Throughout this document, values are a machine-learned model's estimates of what the named functional would produce, not calculations or measurements. Some random noise has been added.

Based on ML-estimated r2SCAN, the segregation energy (negative when the best interface site is more stable than a site inside the semiconductor) for a single B interstitial at an interface site in the ZrCr2/Si(001) stack (remark: an idealized interface) is estimated at -3.7 eV.
In the ML-estimated r2SCAN description of Ga occupying one Si site where HfZn2 meets Si(110) (remark: an idealized interface), the energy of segregation (dopant at the optimal interface site minus dopant in the semiconductor) is -1.4 eV.
The ML-estimated r2SCAN result for the dopant segregation energy (best interface site relative to the semiconductor interior, negative if the interface is preferred) of an interstitial vanadium atom at the buried interface of Lu3Si5-covered Ge(110) (remark: an idealized interface) is -2.35 eV.
Estimated segregation energy per atom (most stable interface position minus a position inside the semiconductor) for substitutional N on the Ge site where Zr2Rh meets Ge(111) (remark: an idealized interface) (ML-estimated r2SCAN): -3.3 eV.
[ML-estimated r2SCAN] The segregation energy (minimum dopant energy over interface sites minus its energy within the semiconductor) for the Zr interstitial located at the Si(111)/NiGa boundary (remark: an idealized interface) is about -2.78 eV.
If ML-estimated r2SCAN is used for the Li interstitial at the interface between HfIr3 (relaxed from COD 1522740) and Si(001) (remark: an idealized interface), the resulting interfacial segregation energy (energy at the preferred interface site, taking the semiconductor interior as zero) is -0.93 eV.
With ML-estimated r2SCAN, the interface segregation energy (lowest-energy interface site minus semiconductor bulk site) for an extra Ru atom between lattice sites located at the Si(001)/amorphous Ta0.6Si0.4O2.3 boundary (remark: an idealized interface; a learned potential made the glass) is -0.2 eV.
Checked the ML-estimated r2SCAN minimum segregation energy (interface minus semiconductor interior, at the most favourable site) for the amorphous HfTiO4/Si(001) heterointerface hosting a substitutional As atom (remark: an idealized interface; a learned potential made the glass) and got about -0.3 eV.
With ML-estimated r2SCAN, the bulk-to-interface transfer energy (dopant energy at the best interface site minus that in the semiconductor) for the Zn_i defect at the plane of contact between Pd and Si(110) (remark: an idealized interface) is -2.16 eV.
For the bulk-to-interface segregation energy of P at a site normally held by Si at the junction of Ti2Pd3 (relaxed from COD 1522188) and SiGe(001) (remark: an idealized interface), ML-estimated r2SCAN yields about -1.0 eV.
With exchange and correlation described by ML-estimated r2SCAN, the dopant segregation energy (best interface site relative to the semiconductor interior, negative if the interface is preferred) for HfN (rock salt) on Si(110) with the vanadium interstitial at the interface (remark: an idealized interface) is -2.6 eV.
ML-estimated r2SCAN | the Na_i defect at the interface that SiGe(001) forms with Sb (remark: an idealized interface) | interface segregation energy (lowest-energy interface site minus semiconductor bulk site) | -2.6 eV
For Bi at a site normally held by Si at the interface that Si(001) forms with Cr3Ga (relaxed from COD 1524415) (remark: an idealized interface), the interface segregation energy expected from ML-estimated r2SCAN is -1.35 eV.
The bulk-to-interface segregation energy that ML-estimated r2SCAN assigns to one Nb atom in an interstitial position at the boundary between Ge(001) and a film of NiAs2 (remark: an idealized interface) is -2.8 eV.
